Formula  Symmetry  System  Functional  Remark  Result
a-Al<sub>2</sub>O<sub>3</sub> covered by TiZn  -  -  ML-r2SCAN  a learned potential made the glass; this method failed a lab check  effective work function 3.85 eV
bilayer of CuTe<sub>2</sub>Br  -  -  ML-r2SCAN+rVV10  this method failed a lab check  W<sub>sep</sub> 0.314 J m⁻²
amorphous GeScON (26.9 at.% Ge, 8.5 at.% Sc, 60.7 at.% O and 3.9 at.% N)  -  -  ML-HSE06  a learned potential made the glass  predicted band gap including tail states 4.29 eV
amorphous Ge–Te–S (19 at.% Ge, 72 at.% Te and 9 at.% S)  -  -  ML-r2SCAN+rVV10  a learned potential made the glass  formation energy per atom (E<sub>form</sub>) 0.04 eV per atom
niobium(110)–Al-ended lithium aluminate (101) interface  -  -  ML-r2SCAN+rVV10  this method failed a lab check  ideal work of separation 2.15 J m⁻²
silicon carbide (SiC)  No. 216  P<sub>C</sub>, optimal growth conditions for forming the defect  ML-r2SCAN with HSE06 band edges  further charges may be stable  ΔH<sub>f</sub> (E<sub>F</sub> = E<sub>VBM</sub> + E<sub>g</sub>/2) 0.92 eV
CuZn(110)–strontium orthotitanate (001) interface  -  -  ML-r2SCAN+rVV10  this method failed a lab check  ideal work of separation 0.91 J m⁻²
I-43d Cu15Si4(100) on Fm-3m Li2O(111)  -  -  ML-r2SCAN+rVV10 with HSE06 band edges  this method failed a lab check  Φ<sub>Bn</sub> 3.87 eV
HfCr2O8  P-3  at 300 K  ML-r2SCAN+U+rVV10  -  isotopically pure κ<sub>ph</sub> 1.61 W/m-K
bilayer of Nb<sub>3</sub>Br<sub>8</sub>  -  -  ML-r2SCAN+rVV10  this method failed a lab check  W<sub>sep</sub> 0.235 J m⁻²
Sr2AgSn5  Amm2  (100) surface  ML-r2SCAN  -  E<sub>surf</sub> 0.54 J m⁻²
SmIrSi  No. 139  -  ML-r2SCAN  -  rigidity modulus 67 GPa